# Output of a DFT surrogate for real and hypothetical materials (not first-principles results)

In0.875Al0.125P/In0.5Al0.5As0.1875P0.8125 on In0.875Al0.125As(001) by ML-HSE06 with spin–orbit coupling (remark: this method failed a lab check) → conduction band offset ΔE<sub>c</sub> (positive if lower in In<sub>0.875</sub>Al<sub>0.125</sub>P) 0.24 eV
junction between Si<sub>0.125</sub>Ge<sub>0.75</sub>Sn<sub>0.125</sub> and Ge<sub>0.3125</sub>Si<sub>0.6875</sub> grown on GaAs(110) by ML-HSE06 with spin–orbit coupling (remark: this method failed a lab check) → conduction band offset ΔE<sub>c</sub> (positive if lower in Si<sub>0.125</sub>Ge<sub>0.75</sub>Sn<sub>0.125</sub>) -0.12 eV
Hg0.1875Mg0.8125Te/Zn0.3125Mg0.6875Te on Hg0.375Cd0.625Te(001) by ML-HSE06 with spin–orbit coupling (remark: this method failed a lab check) → conduction band offset ΔE<sub>c</sub> (positive if lower in Hg<sub>0.1875</sub>Mg<sub>0.8125</sub>Te) 0.36 eV
In0.5Al0.3125Ga0.1875Sb/Al0.8125Ga0.1875Sb on InP0.5Sb0.5(001) by ML-HSE06 with spin–orbit coupling (remark: this method failed a lab check) → conduction band offset ΔE<sub>c</sub> (positive if lower in In<sub>0.5</sub>Al<sub>0.3125</sub>Ga<sub>0.1875</sub>Sb) 0.33 eV